Formula & Method & Remark & Mean coordination number ⟨r⟩ \\
\hline
a-Hf$_{59}$N$_{32}$Ni$_9$ (density 2.763 g/cm³) & ML-r2SCAN+rVV10 & a learned potential made the glass; the potential biases the coordination & 7 \\